Estimates, from a fitted model

Columns: ML-estimated static dielectric constant; ML-estimated fundamental band gap [eV]; ML-estimated highest Γ-point phonon frequency [cm^-1]; ML-estimated formation enthalpy [eV/atom]; ML-estimated Debye temperature [K]
Ba0.3Sr0.7TiO3 is 589 3.3 660 -3.46 482
Fe6SiTe6Se4 is 19.7 0.34 390 -0.30 266
BaV2HfO8 is 14.4 3.0 980 -2.98 329
Zn0.3Sr0.7TaO2N is 45.8 2.4 880 -2.42 437
Pd0.85Ba0.15CoO2 is 12.0 1.0 680 -1.20 407